| Crystal | Symmetry | Theory | F_vib including zero-point energy at 50 K [meV per atom] |
|---|---|---|---|
| SrPd5 | P6/mmm | ML-r²SCAN | 23 |
| La4Zn2SnO9 | C2/m | ML-r²SCAN | 48 |
| CsScSe2 | I4/mcm | ML-r²SCAN+rVV10 | 22 |
| IrPaO4 | I213 | ML-r²SCAN | 63 |
| Ca3In2TiO9 | C2 | ML-r²SCAN+U | 59 |
| YNbO4 (yttrium niobate) | I41/a | ML-r²SCAN | 67 |
| Sr2Sn3Ge3S8 | Pnma | ML-r²SCAN+rVV10 | 30 |
| MnPaSe3 | Cmcm | ML-r²SCAN | 23 |
| Zn2Si5N8 | Cc | ML-r²SCAN | 104 |
| Ag2GeTe3 | Imm2 | ML-r²SCAN+rVV10 | 18 |
| O7C | P-43m | ML-r²SCAN | 97 |
| TeSeS2O2 | C2 | ML-r²SCAN | 48 |
| LiTcF8 | C2/c | ML-r²SCAN | 62 |
| TiP2 (titanium diphosphide) | Pnma | ML-r²SCAN | 52 |
| CsLiSO4 | Pnma | ML-r²SCAN | 82 |
| Sc2Zn17 | R-3m | ML-r²SCAN | 26 |
| EuRhTeO6 | C2/c | ML-r²SCAN | 68 |
| HgWO4 (mercury(II) tungstate) | C2/c | ML-r²SCAN+rVV10 | 66 |
| BaTc2O4(O2)2 | Fddd | ML-r²SCAN | 70 |
| CaSeO4 (calcium selenate) | P1 | ML-r²SCAN | 72 |
| Ba6TeO4 | Cmcm | ML-r²SCAN+rVV10 | 25 |
| Th3PN3 | R-3 | ML-r²SCAN | 47 |
| C18H13NO4 | P-1 | ML-r²SCAN | 203 |
| TbBi6Pb2ClO12 | P42/m | ML-r²SCAN | 45 |